# Learned estimates of DFT results for real and hypothetical materials (not simulated directly)

At the ML-DFT (r2SCAN) level, Th4Zn5Au6 (Cmc21) shows an optical reflectivity R at 550 nm of 62.2 %.
At the ML-DFT (r2SCAN) level, La3Ir3Zn8 (Immm) shows an optical reflectivity R at 550 nm of 56.8 %.